Estimated by a model fitted to DFT

Compound & Symmetry & Case & Functional & Remark & Result \\
\hline
Al2O3 & R-3c & +2 state of diffusing Si interstitials, corundum & estimated HSE06 & - & hopping barrier for long-range diffusion 2.64 eV \\
HfO2 & Pca21 & single Si atom replacing Hf as a nearest neighbour of the Sc_Hf substitutional defect & estimated HSE06 & shallow levels aren't counted & (0/-1) level measured from the valence band maximum 1.13 eV \\
BN & - & mobile interstitial Ge in the 0 charge state, zinc-blende & surrogate r2SCAN & - & migration barrier 1.63 eV \\
zinc-blende InP & - & As on In's site next to Cu on In's site & ML-HSE06 & - & binding energy when E_F lies at mid-gap 1.13 eV \\
β-Si3N4 & - & Al at a Si site next to a Sn_Si substitution & surrogate HSE06 & - & pair binding energy (Al_Si(-1) + Sn_Si(-2) → Al_Si–Sn_Si(-3)) -0.82 eV \\
SnO2 & - & interstitially diffusing C, q = 0, rutile & ML-predicted HSE06 & - & hopping barrier for long-range diffusion 1.88 eV \\
diamond & - & Ge on C's site next to W on C's site & surrogate HSE06 & - & charge-conserving binding energy for Ge_C(0) + W_C(-1) → Ge_C–W_C(-1) -0.21 eV \\
wurtzite AlN & - & nearest-neighbor pair of yttrium at an aluminum site and a Na_Al substitution & surrogate HSE06 & shallow levels aren't counted & ε(-1/-2) above the valence band maximum 1.77 eV \\